{"formula": "CaSnO3/NaSbO3 on KTaO3(001)", "xc": "an ML model of a dielectric-dependent hybrid + spin-orbit coupling", "remark": "this method failed a lab check", "electron barrier from the first layer into the second [eV]": -1.92}
{"formula": "junction between β-(Al0.625Ga0.375)2O3 and β-Ga2O3, (−201) orientation, at the in-plane lattice constant of β-Ga2O3", "xc": "an ML model of a dielectric-dependent hybrid + spin-orbit coupling", "remark": "this method failed a lab check", "electron barrier from the first layer into the second [eV]": -1.04}
{"formula": "junction between β-(Al0.75In0.25)2O3 and β-(Al0.625Ga0.375)2O3, (−201) orientation, at the in-plane lattice constant of β-Ga2O3", "xc": "an ML model of a dielectric-dependent hybrid + spin-orbit coupling", "remark": "this method failed a lab check", "electron barrier from the first layer into the second [eV]": 0.02}
{"formula": "junction between β-Ga2O3 and β-AlIn0.25Ga0.75O3, (−201) orientation, at the in-plane lattice constant of β-Al0.5In0.5GaO3", "xc": "an ML model of a dielectric-dependent hybrid + spin-orbit coupling", "remark": "this method failed a lab check", "electron barrier from the first layer into the second [eV]": 0.65}
{"formula": "junction between KTa0.5Sb0.5O3 and BaZrO3, (001) orientation, at the in-plane lattice constant of GdScO3", "xc": "an ML model of a dielectric-dependent hybrid + spin-orbit coupling", "remark": "this method failed a lab check", "electron barrier from the first layer into the second [eV]": 0.42}
{"formula": "junction between BiScO3 and LaLuO3, (001) orientation, at the in-plane lattice constant of LaAlO3", "xc": "an ML model of a dielectric-dependent hybrid + spin-orbit coupling", "remark": "this method failed a lab check", "electron barrier from the first layer into the second [eV]": 2.47}
{"formula": "junction between β-Al0.25In0.25Ga1.5O3 and β-(Al0.625Ga0.375)2O3, (−201) orientation, at the in-plane lattice constant of β-Al0.75Ga1.25O3", "xc": "an ML model of a dielectric-dependent hybrid + spin-orbit coupling", "remark": "this method failed a lab check", "electron barrier from the first layer into the second [eV]": 1.00}
{"formula": "junction between Sr0.5Pb0.5TiO3 and La0.5Y0.5Al0.5Sc0.5O3, (001) orientation, at the in-plane lattice constant of Sr0.5Pb0.5Hf0.75Sn0.25O3", "xc": "an ML model of a dielectric-dependent hybrid + spin-orbit coupling", "remark": "this method failed a lab check", "electron barrier from the first layer into the second [eV]": 2.68}